Every entry in this file is a machine-learned estimate of what the listed functional would return, not a calculated or measured result. Some random noise has been added.

The segregation energy (negative when the best interface site is more stable than a site inside the semiconductor) for a single Au interstitial at the interface of NiGe (MnP type) on SiGe(001) (remark: an idealized interface), according to ML-r2SCAN meta-GGA, is about -1.92 eV.
The ML-HSE06 hybrid DFT prediction for the overall binding energy of a vacant site bordered by three S and one Mg in substitutional positions in diamond-cubic Ge (Fd-3m) (remark: all defects neutral) is about 7.6 eV.
In the case of CuPd(110)/MgF<sub>2</sub>(101) with 3.9 atoms/nm² of N between film and substrate (remark: not checked against measurements), the work of adhesion (energy per area to part the interface into relaxed surfaces, leaving the impurity where the energy is lower) from ML-r2SCAN meta-GGA is about 0.2 J/m².
We report the ML-r2SCAN+rVV10 relaxed separation energy per unit area for N-terminated tungsten carbide-structured TaN(0001) coated with In(101), with Al impurities at 1.0e15 cm⁻² at the boundary (remark: this method has passed no lab check, and failed one on pairs that react) as 1.95 J/m².
We report the ML-r2SCAN meta-GGA segregation energy per dopant atom for the Ru_i defect at the plane of contact between ZrRh<sub>3</sub> (relaxed from COD 1539035) and Si(001) (remark: an idealized interface) as -2.5 eV.
The stepwise interstitial binding energy obtained with ML-HSE06 hybrid DFT for an extra Pt atom between lattice sites bound to a vacant site bordered by one B in substitutional positions in silicon (remark: all defects neutral) is 5.2 eV.
